Estimates, from a fitted model

Columns: ML-estimated mean atomic volume [Å³]; ML-estimated Debye temperature θ_D [K]
LuH2SBrO7: 12.84, 277
GdCsSe₂O₆: 18.09, 231
GaTePt: 21.1, 255
CuRbH₂Se₂ClO₆: 14.95, 244
hexagonal CuNaBAs₂O₁₁ [P6₁22]: 13.81, 324
CoCd₃Te₄O₁₂: 14.96, 261
orthorhombic Y₄S₃O₄ [Amm2]: 16.99, 372
CuGeTm: 18.13, 338
CaC₂P₂O₂: 15.24, 360
Ru₂YPb₃O₉: 13.91, 304
Cs₃PCN₈: 20.3, 183
NbBiZn₂O₆: 12.92, 354
Cu₃CrGd₄O₁₂: 12.83, 376
Hf0.8Pt0.2AgF6: 15.31, 207
CdLiGdS3: 21.8, 260
Rb3Br7Se2: 35.1, 124
Cd₅Sm₆Li₂BaGe₈: 22.9, 275
CsEuGeS4: 27.7, 184
orthorhombic InLi₂NaAs₂ [Ibam]: 20.9, 295
hexagonal LiSrCO₃F [P6̄m2]: 13.28, 406
V₄CdSrO₁₂: 14.12, 369
PbC₂Te₂Br₃: 28.7, 126
Bi₂ZnS₄: 24.5, 202
Fe₂GdPbO₅: 12.82, 356